# Values estimated by a neural network for possibly hypothetical materials (not first-principles results)

With ML-r²SCAN, we obtain for the (010) surface of LaAu6Zn6 (Immm) a surface energy γ of 1.0 J/m^2. Calculations on Cl on S's site in SiS2 (Ibam) with ML-DD-RSH-CAM (remark: further charges may be stable) yield an acceptor ionization energy (0/-) of 3.5 eV. With an ML model of the study of a defect (r2SCAN, against HSE06's band edges), we obtain for Ni_{Ti} in ZnGaAlTiN4 (No. 7) (remark: further charges may be stable) a defect formation energy E_f (E_F at midgap, most favorable chemical potentials) of 3.5 eV. Calculations on BaCu3P3 (No. 223) with ML-r²SCAN yield a G-modulus of 22 GPa. Calculations on the (10-11) LaPdAsO surface (No. 166) with ML-r²SCAN yield a workfunction of 3.6 eV. Calculations on Sr2Al4In2O13 (No. 194) with ML-HSE06 with spin-orbit coupling where it matters, over all directions yield an electron effective mass m* of 1.1 m_0. With ML-r2SCAN with HSE06 band edges, we obtain for Se on In's site in Ag2InBSe4 (I-4) (in the growth that favours it most) (remark: further charges may be stable) a defect formation enthalpy with the Fermi energy at midgap of 1.3 eV. With ML-r2SCAN+rVV10, we obtain for YTl3 (I4/mmm) a K_0 of 57 GPa. With an ML model of a learned potential, we obtain for amorphous Si–Se–S (16 at.% Si, 11 at.% Se and 73 at.% S) a specific mass of 2.0 g/cm³. With ML-HSE, we obtain for Mn_{Sr} in K2SrP4O12 (No. 82) (remark: further charges may be stable) an acceptor ionization energy (0/-) of 6.0 eV. Calculations on Mo3Si on CdS(000-1) with ML-r²SCAN yield a γ_int of 1.1 J/m^2. Calculations on I4/mmm Ba2HfS4(001) on Fm-3m MnS(100) with ML-r2SCAN+rVV10 with HSE06 band edges yield a valence band offset ΔE_v (positive if lower in MnS) of -0.9 eV. Calculations on Sc4Ir3 (No. 220) with ML-r²SCAN yield a plasma frequency of 2.6 eV. With ML-r2SCAN+rVV10 with HSE06 band edges, we obtain for a B2 NdHg (100) contact to trigonal ZrSe2 (0001) (remark: this method failed a lab check; 4f levels left out) an electron Schottky barrier of 0.1 eV. Calculations on Y3Pt5 (Cmmm) with ML-r²SCAN yield a formation energy from the elements of -1.2 eV atom⁻¹. Calculations on Zr3MoN6 (No. 36) with ML-HSE yield an estimated E_g of 2.4 eV. With ML-r2SCAN+rVV10, we obtain for CoAl(110) on Sr-ended SrMoO3(001) (cubic perovskite structure) (remark: this method failed a lab check) a work of separation of 1.3 J/m^2. With an ML model of the study of adsorption in HSE06+D4 (starting from r2SCAN's structures), we obtain for the (101) LaCoAs2 surface (No. 129) an E_ads of CO (HSE06+D4) of -1.6 eV. With ML-r²SCAN, we obtain for amorphous Si-Al-O-N (cation ratio Si:Al = 68:32, N/(N+O) = 0.23) (remark: a learned potential made the glass) an estimated bandgap energy with band tails included of 3.9 eV. Calculations on the (001) V2FeIr surface (No. 115) with ML-r²SCAN yield a surface energy γ of 2.8 J/m^2. Calculations on Ca(BrO3)2 (No. 205) with ML-r2SCAN+U yield a G-modulus of 15 GPa. Calculations on amorphous Al62Si26Ti12 oxide with ML-r²SCAN (remark: a learned potential made the glass) yield a formation energy E_f of -3.1 eV atom⁻¹. With ML-r2SCAN+rVV10, we obtain for KCuPaSe3 (No. 63) an electron effective mass m* of 7 m_0. With ML-r2SCAN+rVV10, we obtain for amorphous In0.74Ta0.14Sn0.12Ox (remark: a learned potential made the glass) a ΔE_f of -2.0 eV atom⁻¹. Calculations on the (104) PrCu2Co2 surface (No. 139) with ML-r2SCAN+rVV10 yield a surface energy γ of 1.7 J/m^2. Calculations on neutral Vac_{Ca} in SrCa2Ge4 (No. 71) (Ca-rich) with ML-r²SCAN yield a formation energy E_f of 2.3 eV. With ML-r2SCAN+rVV10, we obtain for the LiCl (110)–Ce (111) interface (remark: this method failed a lab check) a work of separation of 0.7 J/m^2. Calculations on F_{i} diffusion in Zr2SrF (No. 71) (path: the easiest) with ML-r2SCAN on a learned potential's paths yield a migration barrier E_m of 1.1 eV. Calculations on SrSc2O4 (strontium scandate) (No. 13) with ML-r²SCAN yield a static dielectric constant of 18. Calculations on amorphous Ge89Sr11 oxynitride with 15% N with an ML model of a learned potential yield a specific mass of 3.7 g/cm³. With ML-GGA-PBEsol, we obtain for W5TiRe4 (No. 123) a G-modulus of 154 GPa. With ML-r²SCAN, we obtain for Mg2BaO3 (No. 115) an average LTC at room temperature excluding isotope scattering, from r2SCAN Boltzmann transport calculations of 8 W/m-K.